However they are worded, all statements below give machine-learned estimates of the named method's results, not calculations or measurements. Some random noise has been added.

If you need the relaxed film-substrate work of separation for the K(110)-on-Ni2Si(100) (Co2Si structure) interface carrying 2.50 ML of C (remark: this method has passed no lab check, and failed one on pairs that react), ML-predicted r2SCAN+rVV10 gives 1.10 J/m2.
We report the ML-predicted HSE06 total cluster binding energy for the vacancy-centred BZnV cluster in silicon (remark: all defects neutral) as about 2.77 eV.
If you need the separation energy per unit area (after relaxation, impurity kept on the side that minimizes the energy) for Al(001) in contact with rock salt-type HfC(110) across an interface containing 1.2e15 Ti atoms per square centimetre (remark: this method has passed no lab check, and failed one on pairs that react), ML-predicted r2SCAN+rVV10 gives 4.0 J/m².
Density functional theory with ML-predicted HSE06 puts the pair binding strength (energy by which the neutral pair lies below its separate neutral constituents) for the centre in Sc2O3 (Ia-3) resulting from the capture of an extra H atom between lattice sites by a vacant O site at 3.49 eV.
For a system consisting of the defect in silicon made by adding an interstitial Cu atom to the In4V complex, the ML-predicted HSE06 trap binding energy (last interstitial only, all species neutral, positive if trapped) is 1.3 eV.
For the nearest-neighbour pair of N at a site normally held by O and Al at an interstitial site in θ-Al2O3, the ML-predicted HSE06 complex binding energy (sum of the two neutral formation energies minus that of the neutral pair) is about 5.62 eV.
With exchange and correlation described by ML-predicted r2SCAN, the dopant segregation energy (positive if the dopant prefers the semiconductor interior to every interface site) for a substitutional Te atom at the buried interface of NiGe-covered Si(110) (remark: an idealized interface) is -2.5 eV.
Result for Ga substituting for Si directly beside substitutional Fe on the Ge site in SiGe (F-43m), ML-predicted HSE06 level, pair stabilization energy (energy saved by combining two neutral defects into a neutral complex): 0.15 eV.
In ML-predicted r2SCAN, the relaxed separation energy per unit area associated with an interface holding 8.6e14 P atoms per square centimetre between Al3Sc(111) and Sn-ended 211 MAX-type Zr2SnC(0001) (remark: not checked against measurements) is about 0.5 J/m².
Next is Ag(111) on Ti-ended 211 MAX-type Ti2AlC(0001) with 12.4 atoms of Cl per square nanometre trapped beneath the film (remark: this method has passed no lab check, and failed one on pairs that react), where ML-predicted r2SCAN+rVV10 puts the work of separation after relaxation at 0.4 J/m2.
The ML-predicted r2SCAN prediction for the dopant segregation energy (positive if the dopant prefers the semiconductor interior to every interface site) of N occupying one Si site sitting between the TiOs (relaxed from COD 1537945) film and the Si(111) surface (remark: an idealized interface) is -3.7 eV.
For a pair of adjacent defects in SiGe, ordered as zinc blende (the real alloy is random) comprising one Cd atom in place of a host Si atom and H occupying one Si site, the pairing energy (isolated neutral defects minus neutral pair, positive if bound) at the ML-predicted HSE06 level of theory is about 0.8 eV.
Next is a single Zn atom replacing Ge at the interface that Ge(001) forms with ErGa3 (remark: an idealized interface), where ML-predicted r2SCAN puts the bulk-to-interface transfer energy (dopant energy at the best interface site minus that in the semiconductor) at -1.1 eV.
